Neural-network predictions for possibly hypothetical materials (not first-principles results):

Calculations on tetragonal Li2ZnSiTe4 (space group I-42m, #121) with ML-DFT-HSE06 yield a predicted least direct gap of 1.85 eV.

Calculations on CaSr2Al2N4 (space group Pnna) with ML-DFT-r2SCAN yield a predicted least direct gap of 2.42 eV.

With ML-GW (G0W0 from r2SCAN), we obtain for rhombohedral Ag2SiTeO6 (space group R3, #146) a predicted least direct gap of 2.88 eV.

With ML-r2SCAN+rVV10, we obtain for triclinic N24H24O2S6 (space group P-1, #2) a predicted least direct gap of 3.88 eV.

With ML-DFT-HSE06, we obtain for orthorhombic Rb2ZnSe2 (space group Ibam, #72) a predicted least direct gap of 3.17 eV.

With ML-DFT-HSE06, we obtain for KLiCu6S4 (space group C2/m) a predicted least direct gap of 1.18 eV.

Calculations on Cu6ThO8 (space group Fm-3m) with ML-r2SCAN+rVV10 yield a predicted least direct gap of 0.63 eV.

With ML-r2SCAN+rVV10, we obtain for Pa2WMo2O14 (space group R-3m) a predicted least direct gap of 3.06 eV.

With ML-DFT-HSE06, we obtain for trigonal Al4SiTe7 (space group P-3m1, #164) a predicted least direct gap of 1.53 eV.

With ML-DFT-HSE06, we obtain for tetragonal Na2SrZrF8 (space group I-4m2, #119) a predicted least direct gap of 8.71 eV.

Calculations on monoclinic Y2TiO5 (space group C2/c, #15) with ML-DFT-HSE06 yield a predicted least direct gap of 5.15 eV.

With ML-DFT-HSE06, we obtain for orthorhombic Ca2BeSb2 (space group Ibam, #72) a predicted least direct gap of 0.94 eV.

With ML-DFT-r2SCAN, we obtain for rhombohedral CaBi2RuO6 (space group R3, #146) a predicted least direct gap of 0.62 eV.

With ML-DFT-r2SCAN, we obtain for CsLaSiO4 (space group P21/c) a predicted least direct gap of 5.19 eV.

Calculations on monoclinic AgVP2O6 (space group P21, #4) with ML-r2SCAN+rVV10 yield a predicted least direct gap of 0.85 eV.

With ML-r2SCANh, we obtain for monoclinic CdWO3F2 (space group C2/m, #12) a predicted least direct gap of 5.60 eV.

Calculations on monoclinic Cs2Zn3I8 (space group C2/m, #12) with ML-DFT-HSE06 yield a predicted least direct gap of 4.03 eV.

Calculations on trigonal Cs3KCd6Te8 (space group P-3m1, #164) with ML-r2SCAN+rVV10 yield a predicted least direct gap of 1.49 eV.

Calculations on monoclinic LaPu2Mg3Al3InS10 (space group P21/c, #14) with ML-r2SCAN+rVV10 yield a predicted least direct gap of 0.34 eV.

With ML-r2SCAN+rVV10, we obtain for BePtSe3 (space group Pm) a predicted least direct gap of 0.94 eV.

Calculations on Cs2WF7 (space group C2/c) with ML-r2SCAN+U yield a predicted least direct gap of 2.30 eV.

With ML-r2SCAN+U+rVV10, we obtain for Mn13Al4Sb2Si2O28 (space group C2/m) a predicted least direct gap of 1.94 eV.

Calculations on tetragonal Ba2PbGeO6 (space group I41/a, #88) with ML-DFT-r2SCAN yield a predicted least direct gap of 0.45 eV.

With ML-GW (G0W0 from r2SCAN), we obtain for tetragonal Na2TaSbO6 (space group P4mm, #99) a predicted least direct gap of 4.95 eV.